Estimates, from a fitted model

Columns: ML-estimated Poisson's ratio; ML-estimated bulk modulus [GPa]; ML-estimated total thermal conductivity [W/(m K)]; ML-estimated volume per atom [Å^3]; ML-estimated θ_D [K]
Ca2.99Y0.01Sb2 = 0.25 40 1.43 31.3 241
Ti₂AlC₀.₆₄N₀.₃₆ (space group P6₃/mmc) = 0.18 150 30.6 13.52 718
Ti₃Si₀.₂₁Ge₀.₇₉C₂ = 0.20 180 34.2 12.21 729
Ca₄TiNi₂Ge₄ = 0.23 65 3.35 21.1 319
Ce₁₁Cu₄In₉ = 0.28 53 1.41 27.4 193
BaNi₃Br₂ = 0.32 46 9.6 21.7 203
Ti₃InCN = 0.23 190 16.8 12.95 558
SbAg₃Se₄ = 0.37 39 0.435 26.0 154